Summary
Co3Nb0.98Te0.02
ML-estimated Young modulus: 252 GPa
In CB2 the ML-estimated enthalpy of formation is 0.01 eV per atom at room temperature.
Meanwhile, the ML-estimated band-gap energy of Cs2F6Te is 5.2 eV.
Actually the ML-estimated enthalpy of formation of PrOF (R-3m, rhombohedral) is -4.19 eV/atom.
"Zn4SnS6Co0.0015Cd0.0035","ML-estimated band gap","2.43 electronvolts"
The reference value for the ML-estimated volume per atom of Ba3H9BPF3 is 13.6 Å³ per atom.
Worth remembering: KCdBO3 (P213, cubic) has an ML-estimated stiffness coefficient C12 of 58 GPa.
- Dy4Si2SnS11: ML-estimated E_g ~ 1.98 electron volts
The ML-estimated bandgap of KAl5Se8 has a value of 3.50 eV.
Property summary for S8SbTi4: ML-estimated band gap, 0.73 electron volts.
Keep in mind that the ML-estimated volume per atom of MgTbGe is 21.9 Å³/atom.
Subject: MnAl2 ML-estimated enthalpy of formation
Hi, the value is -0.13 eV/atom.